# ML estimates for possibly hypothetical materials

ML-r2SCAN meta-GGA gives AuCuS (P1) a calculated density of 8.40 g/cm^3.
ML-r2SCAN meta-GGA predicts that Ta₄InC₂As (P-6m2, hexagonal) has an energy of the lowest plasmon mode of 20.8 eV.
ML-r2SCAN meta-GGA predicts that Ca₂Zn₃Sn (Fmmm, orthorhombic) has an intensity reflection coefficient at 650 nm of 65.5 %.
ML-r2SCAN meta-GGA predicts that Fe₂CoNi (P2/m, monoclinic) has a bulk resistivity × electron mean free path of 7.8 ×10⁻¹⁶ Ω m².
ML-r2SCAN and r2SCAN+rVV10 gives KLiAgSbS₄ (P3₁, trigonal) a highest polar LO phonon frequency of 424 cm⁻¹.
ML-r2SCAN+rVV10 predicts that In₅BiS (P6/mmm, hexagonal) has a calculated density of 7.16 g/cm^3.
ML-r2SCAN meta-GGA predicts that Ba₃PbMg₄F₁₆ (P-3m1, trigonal) has an effective longitudinal optical phonon frequency of 36.1 meV.
ML-r2SCAN meta-GGA predicts that Ba₂ScRh₄Sb₃ (P-4m2, tetragonal) has an imaginary dielectric function ε_2 (interband only) at 1.5 eV of 15.3.
ML-r2SCAN meta-GGA predicts that Sr2Pd8As (Immm) has a solar absorptance α_s (opaque) of 43.5 %.
ML-r2SCAN+rVV10 predicts that Zn₃TeS₂ (Fdd2, orthorhombic) has a phonon free energy at 200 K of 9.9 meV per atom.
ML-HSE06 hybrid DFT gives CoGaB2O6 (I-4) a refractive index of 2.08.
ML-r2SCAN with spin–orbit coupling gives K2ZrTl2Cd2I3Br8 (R3m) a spin splitting of the conduction band of 0.7 meV.
ML-r2SCAN meta-GGA gives Zn₅Pt₁₀Si₁₆ (F-43m, cubic) an elastic stiffness C44 of 59.2 GPa.
ML-r2SCAN meta-GGA predicts that Hf₄PtSi₅ (C2/m, monoclinic) has an imaginary dielectric function ε_2 (interband only) at 0.5 eV of 67.
ML-r2SCAN meta-GGA gives Pb₂TeO₆ (P312, trigonal) (at T = 300 K) an upper cut-off frequency enclosing 90% of the integrated spectral thermal conductivity κ(ω) of 280 cm⁻¹.
ML-r2SCAN+rVV10 predicts that LaHAu2S4 (P21/m) has a largest phonon band gap of 1607 cm⁻¹.
ML-r2SCAN meta-GGA predicts that NbPd6Ga5 (Cmmm) has an imaginary dielectric function ε_2 (interband only) at 0.5 eV of 70.
ML-r2SCAN meta-GGA gives Th₃Zr₆N (Cmc2₁, orthorhombic) a P-wave velocity V_P of 4.12 km/s.
ML-r2SCAN+rVV10 predicts that BeO₂H₂(011) on top of ZnO(11-20) has an interface dipole barrier of -0.53 eV.
ML-r2SCAN meta-GGA predicts that Ba₉AgBi₂ (P4/mmm, tetragonal) (remark: probably metallic, and in good metals electrons carry most of the heat) has a minimum lattice thermal conductivity of 0.219 W/m-K.
ML-HSE06 hybrid DFT gives NaTl₃Cd₃In₂SnBr₁₄ (P2₁/m, monoclinic) an estimated smallest direct gap including spin–orbit coupling (SOC) of 2.75 eV.
ML-r2SCAN with HSE06 band edges gives a Zn-site vacancy in CdZn₂Se₃ (Cc, monoclinic) (growth conditions most conducive to defect formation) (remark: further charges may be stable) a ΔE_f(q = +2) with the Fermi energy at the VBM of 1.69 eV.
ML-r2SCAN meta-GGA gives WSn3 (P4/mmm) a bulk resistivity × electron mean free path of 17.8 ×10⁻¹⁶ Ω m².
ML-r2SCAN with spin–orbit coupling predicts that CsAsWO₆ (Imma, orthorhombic) has an E_g (r2SCAN+SOC) of 2.51 eV.
ML-r2SCAN+rVV10 and r2SCAN predicts that Ba₂Mg₆ZnTe₉ (P2₁/c, monoclinic) has a h⁺ polaron eff. mass of 0.91 m0.
ML-r2SCANh predicts that Al₂SiBAs₃O₁₅ (P-1, triclinic) has a calculated density of 3.53 g/cm^3.
ML-r2SCAN meta-GGA predicts that Nd₃SbO₃ (C2/m, monoclinic) has a gravimetric heat capacity at constant volume (298 K) of 0.260 J/(g K).
ML-r2SCAN+U predicts that AgCrRuO₄ (Imma, orthorhombic) has a volume per atom of 11.8 Å^3/atom.
ML-HSE06 with spin–orbit coupling predicts that the junction between SiGe (Ge fraction 0.25) and Zn₀.₃₁₂₅Cd₀.₆₂₅Mg₀.₀₆₂₅S, (001) orientation, at the in-plane lattice constant of Si has an estimated bandgap of Zn₀.₃₁₂₅Cd₀.₆₂₅Mg₀.₀₆₂₅S of 2.09 eV.
ML-r2SCAN meta-GGA predicts that Pd₆BiSe (R-3m, rhombohedral) has a Young's modulus (Y) of 57 GPa.
ML-r2SCAN meta-GGA predicts that PtSn2O6 (Pm-3m) has a band gap pressure coefficient of 46 meV/GPa.
ML-r2SCAN meta-GGA predicts that Sc₂RuAl₂ (C2/m, monoclinic) has an intensity reflection coefficient at 633 nm of 54.6 %.